# Output of a DFT surrogate for known or invented materials

We ran ML-HSE06 hybrid DFT on Ti on Ta's site in Ca2Ta2O7 (C2/m) (remark: further charges may be stable) and found that its transition level above valence band (0/-1) is 1.35 eV.
We ran ML-HSE06 hybrid DFT on Rb3OCl (Pm-3m, #221) and found that its predicted band gap is 1.80 eV.
We ran ML-r2SCAN meta-GGA on Ta32LiTe31 (Cm) and found that its bulk modulus is 38.0 GPa.
When an In0.1875Ga0.8125As0.0625Sb0.9375/AlAs1−xSbx (x = 0.875) heterostructure, coherently strained to (110)-oriented In0.297Ga0.703As is calculated with ML-HSE06 with spin–orbit coupling (remark: this method failed a lab check), the hole barrier from the first layer into the second is 0.59 eV.
We ran ML-r2SCAN+rVV10 on a film of P4/nmm Ba2OTe(001) on P42/mnm SnO2(100) (remark: this method failed a lab check) and found that its work of separation is 0.55 J/m².
We ran ML-HSE06 with spin–orbit coupling on an InxGa1−xP (x = 0.4375)/In0.125Al0.6875Ga0.1875P heterostructure, coherently strained to (110)-oriented AlP0.875Sb0.125 (remark: this method failed a lab check) and found that its electron barrier from the first layer into the second is -0.20 eV.
We ran ML-r2SCAN meta-GGA on InPtSr2O6 (P21/c, #14) and found that its plasma frequency is 1.13 eV.
We ran ML-HSEsol on AgZn2AlTe4 (I-42m) and found that its static permittivity is 9.6.